Properties predicted by machine learning for possibly hypothetical materials

Ge3IrO8 (P63/m, hexagonal); ML-r²SCAN; αV/3 at 300 K: 5.3 10⁻⁶/K
K3RbBa3Ga6Te14 (Cmc21, orthorhombic); ML-r2SCAN+rVV10; αV/3 at 300 K: 16.3 10⁻⁶/K
AuZr3C4 (Pm-3m); ML-r2SCAN, quasi-harmonic to first order; r²SCAN orientation-averaged coefficient of linear thermal expansion at 300 K: 7.7 10⁻⁶/K
Hf8SnSi7 (P-1, triclinic); ML-r2SCAN, quasi-harmonic to first order; r²SCAN orientation-averaged coefficient of linear thermal expansion at 300 K: 7.9 10⁻⁶/K